ML estimates for possibly hypothetical materials

formula  space group  case  theory  ionization potential [eV]
ordered CaSn0.5Si0.5As2 (120) surface  I-4, No. 82  from the bulk band edges  ML-r²SCAN+rVV10  4.46
Cs3Bi2V3O12 (201) surface  Cc, No. 9  from the bulk band edges  ML-HSE06 hybrid DFT  6.49
PaSbO5  C2/c  (010) surface, from the bulk band edges  ML-r2SCAN meta-GGA  7.41
Ga2CaO4 (100) surface  Ama2, No. 40  from the bulk band edges  ML-HSE06 hybrid DFT  7.43
Ba2Sc6Zn4O15 (11-2) surface  C2/c, No. 15  from the bulk band edges  ML-r2SCAN meta-GGA  5.40
BiGa2Se4 (110) surface  P4/nnc, No. 126  from the bulk band edges  ML-r²SCAN+rVV10  5.36
CaZn2O3 (010) surface  Cc, No. 9  from the bulk band edges  ML-HSE06 hybrid DFT  5.70
Cu2ZrSn2S5 (001) surface  C2/m, No. 12  from the bulk band edges  ML-HSE06 hybrid DFT  4.87
CrSbO4  P21/c  (011) surface, from the bulk band edges  ML-HSE06 hybrid DFT  8.29
KC3O5N4H (001) surface  P-1, No. 2  from the bulk band edges  ML-HSE06 hybrid DFT  7.42
BaPbCr2O5 (100) surface  Pca2_1, No. 29  from the bulk band edges  ML-r2SCAN meta-GGA  4.03
MoAsO4 (10-1) surface  P2_1/c, No. 14  from the bulk band edges  ML-r²SCAN+U  6.30
CuCdAlS3 (001) surface  C222_1, No. 20  from the bulk band edges  ML-HSE06 hybrid DFT  6.02
La3CdAlS7  P63  (0001) surface, from the bulk band edges  ML-HSE06 hybrid DFT  6.15
BrP2 (110) surface  Pna2_1, No. 33  from the bulk band edges  ML-HSE06 hybrid DFT  6.01
Mn6SiPo4 (211) surface  I4/mmm, No. 139  from the bulk band edges  ML-HSE06 hybrid DFT  4.96